Estimates for ideal, clean interfaces

cubic Fe (110) on tetragonal CuGaSe2 (110); ML-estimated r2SCAN+rVV10 (remark: this method failed a lab check: work of separation); work of separation: 1.8 J/m²
delafossite PtCoO2 (0001) on tetragonal Mo5Si3 (100); ML-estimated r2SCAN+rVV10; work of separation: 6.1 J/m²
β′-NbRu (101) on cubic MgPd (110); ML-estimated r2SCAN+rVV10; work of separation: 3.6 J/m²
rock-salt HgPo (100) on MAX-phase Ti2AlN (0001); ML-estimated r2SCAN+rVV10; work of separation: 3.1 J/m²
R-3m KErS2(10-14) on R-3m KDyS2(10-14); ML-estimated r2SCAN+rVV10; work of separation: 1.1 J/m²
tetragonal FePd (101) on rhombohedral NdAlO3 (01-12); ML-estimated r2SCAN+rVV10 (remark: this method failed a lab check: work of separation); work of separation: 1.4 J/m²
C15 YRh2 (100) on antifluorite Na2Te (110); ML-estimated r2SCAN+rVV10 (remark: this method failed a lab check: work of separation); work of separation: 1.2 J/m²
orthorhombic SrBi2Ta2O9 (100) on tetragonal Sr2ZnN2 (001); ML-estimated r2SCAN+rVV10; work of separation: 1.5 J/m²
orthorhombic BaPd (010) on cubic HfPdSn (100); ML-estimated r2SCAN+rVV10 (remark: this method failed a lab check: work of separation); work of separation: 1.6 J/m²
face-centered cubic Ag (111) on fluorite-type PtIn2 (110); ML-estimated r2SCAN+rVV10; work of separation: 1.8 J/m²
Fm-3m Pd(110) on P63/mmc LaSeF(10-10); ML-estimated r2SCAN+rVV10 (remark: this method failed a lab check: work of separation); work of separation: 0.7 J/m²
Fm-3m LaS(100) on I4/mmm Ba2ZrO4(110); ML-estimated r2SCAN+rVV10 (remark: this method failed a lab check: work of separation); work of separation: 1 J/m²
orthorhombic Cu2GeTe3 (010) on cubic MgSe (100); ML-estimated r2SCAN+rVV10 (remark: this method failed a lab check: work of separation); work of separation: 0.3 J/m²
Ag (001)–LiNbO3 (11−20) (lithium niobate structure) interface; ML-estimated r2SCAN+rVV10 (remark: this method failed a lab check: a work of adhesion's change between two substrates); work of separation: 0.7 J/m²
orthorhombic SrNbO3 (100) on orthorhombic Nb3B4 (001); ML-estimated r2SCAN+rVV10; work of separation: 2.9 J/m²
monoclinic NbAs2 (20-1) on anti-ThCr2Si2-type Gd2BiO2 (001); ML-estimated r2SCAN+rVV10; work of separation: 2.7 J/m²